# Estimates from a network trained on simulations for known or invented materials

LiAuI3 (I4/mmm) by ML-r²SCAN and r²SCAN+rVV10 → static dielectric constant ε0 22.0
Mg2PdO4 (Pbam, No. 55) by ML-r²SCAN → static dielectric constant ε0 11.3
Zn4InScO7 (P-1, No. 2) by ML-r²SCAN → static dielectric constant ε0 11.1
Ga3AlN4 (I-42m, No. 121) by ML-r²SCAN → static dielectric constant ε0 9.3